Estimated by a model fitted to DFT

CuTe(001) (Pmmn)/ZrCl2(0001) (R3m)
functional: surrogate r2SCAN+rVV10
remark: this method failed a lab check: work of separation
ideal work of separation: 0.2 J m⁻²

Ta2GaC(0001) (P63/mmc)/NbAu2(10-11) (P6/mmm)
functional: surrogate r2SCAN+rVV10
ideal work of separation: 4.7 J m⁻²

Ir(001) on PbF2(111) (fluorite structure)
functional: surrogate r2SCAN+rVV10
remark: this method failed a lab check: a work of adhesion's change between two substrates
ideal work of separation: 1 J m⁻²

Fm-3m K2S(111) on P63/mmc WSe2(0001)
functional: surrogate r2SCAN+rVV10
ideal work of separation: 0.2 J m⁻²

Ta2AlC(0001) (P63/mmc)/IrO2(101) (P42/mnm)
functional: surrogate r2SCAN+rVV10
ideal work of separation: 5.8 J m⁻²

KLaS2(10-11) (R-3m)/LiI(111) (Fm-3m)
functional: surrogate r2SCAN+rVV10
ideal work of separation: 0.6 J m⁻²

Pm-3m YMg(110) on Pm-3m KMgF3(100)
functional: surrogate r2SCAN+rVV10
remark: this method failed a lab check: work of separation
ideal work of separation: 0.6 J m⁻²

ScAs(100) (Fm-3m)/Ag3PO4(100) (P-43n)
functional: surrogate r2SCAN+rVV10
remark: this method failed a lab check: work of separation
ideal work of separation: 1.6 J m⁻²

W(110) on YPO4(100) (zircon structure)
functional: surrogate r2SCAN+rVV10
remark: this method failed a lab check: a work of adhesion's change between two substrates
ideal work of separation: 1 J m⁻²

Ti2AlC(0001) (P63/mmc)/CuInO2(11-20) (R-3m)
functional: surrogate r2SCAN+rVV10
remark: this method failed a lab check: work of separation
ideal work of separation: 4.1 J m⁻²

YIr2(100) (Fd-3m)/HfB12(110) (Fm-3m)
functional: surrogate r2SCAN+rVV10
ideal work of separation: 4.1 J m⁻²

TaAs2(20-1) (C2/m)/CdS(10-10) (P63mc)
functional: surrogate r2SCAN+rVV10
remark: this method failed a lab check: work of separation
ideal work of separation: 0.8 J m⁻²

NbTe2(10-1) (C2/m)/Ca2Ge(001) (Pnma)
functional: surrogate r2SCAN+rVV10
remark: this method failed a lab check: work of separation
ideal work of separation: 0.9 J m⁻²

Im-3m W(111) on P63/mcm Hf5Si3(0001)
functional: surrogate r2SCAN+rVV10
ideal work of separation: 5.7 J m⁻²

YMg(100) (Pm-3m)/ZrS2(0001) (P-3m1)
functional: surrogate r2SCAN+rVV10
remark: this method failed a lab check: work of separation
ideal work of separation: 2.4 J m⁻²

Mg(10-10) (P63/mmc)/PrCd(111) (Pm-3m)
functional: surrogate r2SCAN+rVV10
ideal work of separation: 1.5 J m⁻²

Pm-3m HfIr3(111) on R-3m SnSb2Te4(0001)
functional: surrogate r2SCAN+rVV10
remark: this method failed a lab check: work of separation
ideal work of separation: 1.9 J m⁻²

I4/mmm BaO2(001) on I4/m Ba2CaWO6(110)
functional: surrogate r2SCAN+rVV10
ideal work of separation: 0.6 J m⁻²

Si-terminated A15-type Mo3Si(110)–Pb(111) interface
functional: surrogate r2SCAN+rVV10
remark: this method has passed no lab check, and failed one on pairs that react
ideal work of separation: 1.3 J m⁻²

β-NaFeO2-type LiGaO2(100)–Ce(111) interface
functional: surrogate r2SCAN+rVV10
remark: this method failed a lab check: a work of adhesion's change between two substrates
ideal work of separation: 2.4 J m⁻²

Pmmn Cu3Al(021) on P4/nmm PbClF(001)
functional: surrogate r2SCAN+rVV10
remark: this method failed a lab check: work of separation
ideal work of separation: 0.5 J m⁻²

PdCoO2(01-12) (R-3m)/Tc(0001) (P63/mmc)
functional: surrogate r2SCAN+rVV10
ideal work of separation: 3.2 J m⁻²

PtSn(10-11) (P63/mmc)/MoB(001) (I41/amd)
functional: surrogate r2SCAN+rVV10
ideal work of separation: 2.7 J m⁻²

baryte-type BaSO4(100)–Sr(001) interface
functional: surrogate r2SCAN+rVV10
remark: this method failed a lab check: a work of adhesion's change between two substrates
ideal work of separation: 0.9 J m⁻²